Estimates for ideal, clean interfaces

P63/mmc Hf(0001) on Pm-3m TmIn3(111) by ML-estimated r2SCAN+rVV10 => work of separation 3 J/m²